Machine-learning estimates, not calculations

formula; functional; remark; work of separation [J/m²]
trigonal HfSe2(0001) with a hexagonal YB2(10-10) overlayer; surrogate r²SCAN+rVV10; this method failed a lab check: work of separation; 1.66
Fd-3m MgAl2O4(110) on Cmc21 BaMgF4(010); surrogate r²SCAN+rVV10; -; 1
body-centered cubic V(110) with a monoclinic TaS3(10-1) overlayer; surrogate r²SCAN+rVV10; -; 3.15
wolframite-type ZnWO4(010) with a cubic V3Sb(110) overlayer; surrogate r²SCAN+rVV10; this method failed a lab check: work of separation; 2.42
rhombohedral Ni3S2(10-11) with a tetragonal Pt2Si(101) overlayer; surrogate r²SCAN+rVV10; -; 1.74
cubic Fe(110) with a face-centered cubic Au(111) overlayer; surrogate r²SCAN+rVV10; -; 3.23
CuPd(110)/TaB(101) (CrB structure) interface; surrogate r²SCAN+rVV10; this method has passed no lab check, and failed one on pairs that react; 3.83
face-centered cubic Rh(111) with a cubic VH2(111) overlayer; surrogate r²SCAN+rVV10; -; 3.92
tetragonal MoO2(101) with an orthorhombic Pd3Te2(021) overlayer; surrogate r²SCAN+rVV10; -; 1.53
hexagonal Be(10-11) with a hexagonal HfB2(11-20) overlayer; surrogate r²SCAN+rVV10; -; 3.81
cubic Cu3TaSe4(110) with a tetragonal AlGaAs2(112) [zincblende (110)] overlayer; surrogate r²SCAN+rVV10; -; 0.84
P41212 TeO2(110) on C2/c GdNbO4(22-1); surrogate r²SCAN+rVV10; -; 1.18
Pm-3n Mo3Si(111) on Pm-3n W(111); surrogate r²SCAN+rVV10; -; 6.66
Ba(110)/Si-terminated W5Si3(110) (W5Si3 structure) interface; surrogate r²SCAN+rVV10; this method has passed no lab check, and failed one on pairs that react; 1.93
rhombohedral RbLaO2(10-14) with a D0a Cu3Al(021) overlayer; surrogate r²SCAN+rVV10; this method failed a lab check: work of separation; 0.95
P6/mmm YGa2(10-11) on P-62m SrP(10-10); surrogate r²SCAN+rVV10; this method failed a lab check: work of separation; 1.52
tetragonal Bi2O2Se(103) with a tetragonal Pt2Si(112) overlayer; surrogate r²SCAN+rVV10; this method failed a lab check: work of separation; 1.21
NaCl-type TmN(100) with a tetragonal Y2Ge2O7(001) overlayer; surrogate r²SCAN+rVV10; -; 1.23
Fe(110) on Ta2C(0001) (anti-CdI2 structure); surrogate r²SCAN+rVV10; this method has passed no lab check, and failed one on pairs that react; 5.47
Pnma Ru2Si(001) on Pnnm NiSb2(010); surrogate r²SCAN+rVV10; -; 2.89
hexagonal TaS2(0001) with a CrB-type TaB(111) overlayer; surrogate r²SCAN+rVV10; -; 1.85
B1 KF(100) with an orthorhombic ZnGeN2(010) overlayer; surrogate r²SCAN+rVV10; -; 0.86
cubic RuSi(110) with a tetragonal Zr5Te4(110) overlayer; surrogate r²SCAN+rVV10; this method failed a lab check: work of separation; 1.54
tetragonal Tb2O2Te(103) with a tetragonal PbTiO3(100) overlayer; surrogate r²SCAN+rVV10; -; 1.73
trigonal AlPO4(0001) with a bcc Cs(110) overlayer; surrogate r²SCAN+rVV10; this method failed a lab check: work of separation; 1.2
P42/mnm MoO2(101) on Pnma LaCrO3(110); surrogate r²SCAN+rVV10; this method failed a lab check: work of separation; 2.17
rhombohedral YOF(0001) with a tetragonal TaP(101) overlayer; surrogate r²SCAN+rVV10; this method failed a lab check: work of separation; 0.68
cubic YPd3(111) with a cubic LaSn3(111) overlayer; surrogate r²SCAN+rVV10; -; 2.29
tetragonal AgGaS2(110) with a fcc Cu(111) overlayer; surrogate r²SCAN+rVV10; this method failed a lab check: work of separation; 1.42
Pm-3m ThRh3(100) on Fddd TiGe2(001); surrogate r²SCAN+rVV10; -; 4.51
hexagonal Cd(0001) with an oP10-CrB4(001) overlayer; surrogate r²SCAN+rVV10; -; 1.87
orthorhombic SiS2(010) with a cubic LiCl(100) overlayer; surrogate r²SCAN+rVV10; -; 0.16